At the ML-r²SCAN with HSE06 band edges level, the AuGa/Ge(110) metal-semiconductor junction (remark: this method failed a lab check) shows an n-type Schottky barrier height of 0.7 eV.
According to ML-r²SCAN with HSE06 band edges, the MoAl5/GaN(10-10) metal-semiconductor junction (remark: this method failed a lab check) has an n-type Schottky barrier height of 0.7 eV.
At the ML-r²SCAN with HSE06 band edges level, the CaAl2/H-terminated diamond(100) metal-semiconductor junction (remark: this method failed a lab check) shows an n-type Schottky barrier height of 3.8 eV.
According to ML-r²SCAN with HSE06 band edges, HfGa2 on F-terminated diamond(001) (remark: this method failed a lab check) has an n-type Schottky barrier height of 0.7 eV.
At the ML-r²SCAN with HSE06 band edges level, the YGa2/Si(100) metal-semiconductor junction (remark: this method failed a lab check) shows an n-type Schottky barrier height of 0.2 eV.
At the ML-r²SCAN with HSE06 band edges level, ScIr on GaN(0001) (remark: this method failed a lab check) shows an n-type Schottky barrier height of 0.6 eV.
At the ML-r²SCAN with HSE06 band edges level, YS on H-terminated diamond(001) (remark: this method failed a lab check) shows an n-type Schottky barrier height of 4.2 eV.
At the ML-r²SCAN with HSE06 band edges level, the TaCo2Ga/SiGe(110) metal-semiconductor junction (remark: this method failed a lab check) shows an n-type Schottky barrier height of 0.6 eV.
At the ML-r²SCAN with HSE06 band edges level, the NbZn3/3C-SiC(100) metal-semiconductor junction (remark: this method failed a lab check) shows an n-type Schottky barrier height of 0.5 eV.
According to ML-r²SCAN with HSE06 band edges, the IrSn2/c-BN(110) metal-semiconductor junction (remark: this method failed a lab check) has an n-type Schottky barrier height of 2.4 eV.
At the ML-r²SCAN with HSE06 band edges level, the BeCu/AlSb(001) metal-semiconductor junction (remark: this method failed a lab check) shows an n-type Schottky barrier height of 0.9 eV.
At the ML-r²SCAN with HSE06 band edges level, the VAu2/6H-SiC(0001) metal-semiconductor junction (remark: this method failed a lab check) shows an n-type Schottky barrier height of 1.4 eV.
According to ML-r²SCAN with HSE06 band edges, the ErS/In2AsP(001) metal-semiconductor junction (remark: this method failed a lab check; 4f levels left out) has an n-type Schottky barrier height of -0.1 eV.
According to ML-r²SCAN with HSE06 band edges, the TiPdGe/Ge(100) metal-semiconductor junction (remark: this method failed a lab check) has an n-type Schottky barrier height of 0.6 eV.
At the ML-r²SCAN with HSE06 band edges level, the ScPd/ZnTe(001) metal-semiconductor junction (remark: this method failed a lab check) shows an n-type Schottky barrier height of 0.9 eV.
According to ML-r²SCAN with HSE06 band edges, the CuAl/ZnSe(001) metal-semiconductor junction (remark: this method failed a lab check) has an n-type Schottky barrier height of 0.8 eV.